ML-r²SCAN shifted to the HSE06 gap gives Cu1 F1 Se1 Sr1 (P4/nmm, no. 129) a long-wavelength birefringence of 0.123.

ML-r²SCAN+rVV10 shifted to the HSE06 gap predicts that H24C29N3ClO8 (P21, no. 4) has a long-wavelength birefringence of 0.240.